Approximate values from a learned model for known or invented materials.

trigonal MgS (P3221), silicon-for-sulfur substitution (Si_{S}) / an ML model of the study of a defect (r2SCAN+rVV10, against HSE06's band edges) (remark: further charges may be stable) / defect's formation energy in mid-gap, under the growth that favours it 3.11 eV